Surrogate-model predictions

ZnPdF6(0001) on Rb2Se(111) / ML-predicted r2SCAN+rVV10 / work per unit area to separate the interface into two free surfaces: 1.06 J/m2
CoSn2(101) on La2O2Se(01-11) / ML-predicted r2SCAN+rVV10 (remark: this method failed a lab check: work of separation) / work per unit area to separate the interface into two free surfaces: 0.58 J/m2